At the ML-r2SCAN+rVV10 with HSE06 band edges level, single-layer WSe2 supported on Cu(110) (remark: this method failed a lab check) shows a Schottky barrier to the conduction band of 0.63 eV. At the ML-r2SCAN+rVV10 with HSE06 band edges level, single-layer ZrS3 supported on Al(110) (remark: this method failed a lab check) shows a Schottky barrier to the conduction band of 0.09 eV. At the ML-r2SCAN+rVV10 with HSE06 band edges level, monolayer PtS2 on Bi(01-12) (remark: this method failed a lab check) shows a Schottky barrier to the conduction band of 0.65 eV. At the ML-r2SCAN+rVV10 with HSE06 band edges level, single-layer SnSe supported on Ta(111) (remark: this method failed a lab check) shows a Schottky barrier to the conduction band of 0.79 eV. According to ML-r2SCAN+rVV10 with HSE06 band edges, single-layer GaS supported on Sc(0001) (remark: this method failed a lab check) has a Schottky barrier to the conduction band of 1.62 eV. At the ML-r2SCAN+rVV10 with HSE06 band edges level, single-layer h-BN supported on Ir(111) (remark: this method failed a lab check) shows a Schottky barrier to the conduction band of 3.76 eV. At the ML-r2SCAN+rVV10 with HSE06 band edges level, monolayer SnSe on Ni(111) (remark: this method failed a lab check) shows a Schottky barrier to the conduction band of 0.59 eV. According to ML-r2SCAN+rVV10 with HSE06 band edges, monolayer BiOBr on Sn(101) (remark: this method failed a lab check) has a Schottky barrier to the conduction band of -0.35 eV. According to ML-r2SCAN+rVV10 with HSE06 band edges, monolayer phosphorene on As(0001) (remark: this method failed a lab check) has a Schottky barrier to the conduction band of 0.61 eV. According to ML-r2SCAN+rVV10 with HSE06 band edges, single-layer PtSe2 supported on Ru(0001) (remark: this method failed a lab check) has a Schottky barrier to the conduction band of 1.13 eV. At the ML-r2SCAN+rVV10 with HSE06 band edges level, single-layer WSi2N4 supported on Ti2CCl2 (remark: this method failed a lab check) shows a Schottky barrier to the conduction band of 2.00 eV. At the ML-r2SCAN+rVV10 with HSE06 band edges level, monolayer antimonene on Ru(11-20) (remark: this method failed a lab check) shows a Schottky barrier to the conduction band of 1.01 eV. According to ML-r2SCAN+rVV10 with HSE06 band edges, single-layer MoSe2 supported on Mo(110) (remark: this method failed a lab check) has a Schottky barrier to the conduction band of 0.76 eV. According to ML-r2SCAN+rVV10 with HSE06 band edges, single-layer PtSe2 supported on CuZn(110) (remark: this method failed a lab check) has a Schottky barrier to the conduction band of 0.89 eV. At the ML-r2SCAN+rVV10 with HSE06 band edges level, single-layer SnS supported on As(01-12) (remark: this method failed a lab check) shows a Schottky barrier to the conduction band of 1.25 eV. At the ML-r2SCAN+rVV10 with HSE06 band edges level, single-layer BiOI supported on Pd(100) (remark: this method failed a lab check) shows a Schottky barrier to the conduction band of -0.24 eV. At the ML-r2SCAN+rVV10 with HSE06 band edges level, single-layer GeS supported on ZrSiS (remark: this method failed a lab check) shows a Schottky barrier to the conduction band of 1.60 eV. At the ML-r2SCAN+rVV10 with HSE06 band edges level, single-layer HfSe2 supported on Cu(100) (remark: this method failed a lab check) shows a Schottky barrier to the conduction band of 0.20 eV. According to ML-r2SCAN+rVV10 with HSE06 band edges, single-layer HfS2 supported on Hf(0001) (remark: this method failed a lab check) has a Schottky barrier to the conduction band of 0.43 eV. At the ML-r2SCAN+rVV10 with HSE06 band edges level, single-layer ZrS2 supported on RhTe2 (remark: this method failed a lab check) shows a Schottky barrier to the conduction band of 0.31 eV. According to ML-r2SCAN+rVV10 with HSE06 band edges, single-layer BiOCl supported on Au(111) (remark: this method failed a lab check) has a Schottky barrier to the conduction band of 0.13 eV. According to ML-r2SCAN+rVV10 with HSE06 band edges, single-layer Bi2Te3 supported on NbN(100) (remark: this method failed a lab check) has a Schottky barrier to the conduction band of -0.89 eV. At the ML-r2SCAN+rVV10 with HSE06 band edges level, monolayer ZrSe2 on W(111) (remark: this method failed a lab check) shows a Schottky barrier to the conduction band of 0.34 eV. At the ML-r2SCAN+rVV10 with HSE06 band edges level, single-layer BiOBr supported on Sn(100) (remark: this method failed a lab check) shows a Schottky barrier to the conduction band of -0.33 eV.